| Crystal | Theory | Density (d) [g/cc] |
|---|---|---|
| amorphous Si₀.₆₄La₀.₂₉Ti₀.₀₇O₁.₈₅₅ | an ML model of a learned potential | 3.56 |